Er2O2Te (space group P-3m1)
functional: ML-r²SCAN
highest Γ-point LO phonon wavenumber: 529 1/cm

PtNiF6 (space group R-3)
functional: ML-r2SCAN+U
highest Γ-point LO phonon wavenumber: 646 1/cm